{"compound": "amorphous B58Mg42 oxynitride with 13% N", "method": "ML-r2SCAN with HSE06's shift", "remark": "a learned potential made the glass; this method failed a lab check", "predicted optical band gap (Tauc) [eV]": 5.84}
{"compound": "Pt2Mg3", "space_group": "P-3m1", "system": "(01-11)-oriented surface", "method": "an ML model of the study of adsorption in HSE06+D4 (starting from r2SCAN's structures)", "ΔE_H* (HSE06+D4) [eV]": -0.50}
{"compound": "YNbO4", "space_group": "I4_1/amd", "system": "(110)-oriented surface", "method": "ML-DFT (r2SCAN)", "surface energy per unit area [J/m2]": 0.91}
{"compound": "SrGa2P2", "space_group": "P2_1/c", "system": "temperature: 300", "method": "ML-DFT (r2SCAN)", "average LTC at 300 K excluding isotope scattering, from r2SCAN Boltzmann transport calculations [W/(m·K)]": 4.0}
{"compound": "YNb5NO10", "space_group": "P2_1", "method": "ML-DFT (r2SCAN)", "hole effective mass [mₑ]": 7.2}
{"compound": "amorphous Si41Al30Hf15Mn14 oxide", "method": "ML-r2SCAN+rVV10", "remark": "a learned potential made the glass", "energy of formation from the elements [eV atom⁻¹]": -3.03}
{"compound": "YAs", "space_group": "P1", "system": "As(i) defect", "method": "ML-DD-RSH-CAM", "remark": "further charges may be stable", "charge-state transition level (0/1-) referenced to the VBM [eV]": 0.29}
{"compound": "ZnSO4", "space_group": "I-4", "system": "P(i) defect", "method": "an ML model of the study of a defect (r2SCAN, against HSE06's band edges)", "remark": "further charges may be stable", "defect formation energy at mid-gap under the most favorable growth conditions [eV]": 5.36}
{"compound": "amorphous Ge27Sb14Te47S12", "method": "ML-r2SCAN+D3", "remark": "a learned potential made the glass", "form. energy [eV atom⁻¹]": -0.02}
{"compound": "KLuS2", "space_group": "R-3m", "method": "ML-r2SCAN and r2SCAN+rVV10", "electronic dielectric constant": 4.56}
{"compound": "ScZn/InAs (100) Schottky contact", "method": "ML-DFT (r2SCAN)", "energy per unit interface area [J/m2]": -0.70}
{"compound": "SrPb3S4", "space_group": "R-3m", "system": "(01-18)-oriented surface, from the bulk band edges", "method": "ML-hybrid DFT (HSE06)", "IP [eV]": 4.44}
{"compound": "hexagonal InN (10-10)/4H-CdBr2 (0001) [4H polytype] stack", "method": "ML-r2SCAN+rVV10 with HSE06 band edges", "VBO (InN − CdBr2) [eV]": 2.40}
{"compound": "K2Bi2As2Se7", "space_group": "P-1", "system": "neutral v(Se) defect, under selenium-rich conditions", "method": "ML-r2SCAN+rVV10", "ΔEf [eV]": 1.25}
{"compound": "ordered Rb0.5K0.5I", "space_group": "Fd-3m", "method": "ML-r2SCAN+rVV10", "rigidity modulus [GPa]": 6.1}
{"compound": "Br in Cu at 550 K", "method": "ML-DFT (r2SCAN)", "grain boundary segregation free energy [eV]": -1.14}
{"compound": "crystalline Ta3Zn on amorphous Al2O3 with 4.5 O/nm² between them", "method": "ML-DFT (r2SCAN)", "remark": "a learned potential made the glass", "work per unit area to separate the interface without relaxation [J/m2]": 2.45}
{"compound": "Zr2Ni/InGaAs2 (110) Schottky contact", "method": "ML-r2SCAN with HSE06 band edges", "remark": "this method failed a lab check", "Schottky barrier to the conduction band [eV]": -0.13}
{"compound": "CaBi2HfO6", "space_group": "P6_3mc", "method": "ML-DFT (r2SCAN)", "static dielectric constant": 26.4}
{"compound": "Ba7CaMn8V7F54", "space_group": "P-1", "system": "at 300 K", "method": "ML-r2SCAN+U", "isotope-pure lattice thermal conductivity (LTC) [W/(m·K)]": 1.35}
{"compound": "Ca4Al2Si2O11", "space_group": "Cc", "method": "ML-r2SCAN and HSE06", "electronic dielectric constant": 3.01}
{"compound": "Pm-3m SrTiO3(100) on F-43m CdSe(110)", "method": "ML-r2SCAN+rVV10 with HSE06 band edges", "VBO (SrTiO3 − CdSe) [eV]": -1.68}
{"compound": "LaOs2 on InGaAs2(001)", "method": "ML-DFT (r2SCAN)", "energy per unit interface area [J/m2]": -1.28}
{"compound": "BaHgGa", "space_group": "P6_3mc", "system": "(10-12)-oriented surface", "method": "ML-RPBE", "RPBE adsorption energy of H [eV]": -0.14}
{"compound": "Mg/H-terminated diamond (110) Schottky contact", "method": "ML-r2SCAN with HSE06 band edges", "remark": "this method failed a lab check", "Schottky barrier to the conduction band [eV]": 4.86}
{"compound": "K4HgBi2", "space_group": "R-3m", "method": "ML-r2SCAN+rVV10", "remark": "without LO-TO splitting", "highest optical phonon frequency at Γ [cm⁻¹]": 182}
{"compound": "rhombohedral SmSI (0001) on L-Mg2NF (101)", "method": "ML-r2SCAN+rVV10", "remark": "this method failed a lab check", "work of separation (WoS) [J/m2]": 0.24}
{"compound": "BaLaSbO5", "space_group": "P2_1/c", "method": "ML-DFT (r2SCAN)", "static dielectric constant": 16.2}
{"compound": "Ag3Au", "space_group": "Pm-3m", "system": "(100)-oriented surface", "method": "ML-DFT (r2SCAN)", "surface energy per unit area [J/m2]": 1.08}
{"compound": "Ti2WAu", "space_group": "P4/mmm", "method": "ML-DFT (r2SCAN)", "Drude plasma frequency [eV]": 4.62}
{"compound": "Li3Cd2Cl7", "space_group": "Pca2_1", "system": "(110)-oriented surface", "method": "ML-r2SCAN+rVV10", "surface energy per unit area [J/m2]": 0.34}
{"compound": "Ta(In) alloy at 400 K", "method": "ML-DFT (r2SCAN)", "grain boundary segregation free energy [eV]": -0.37}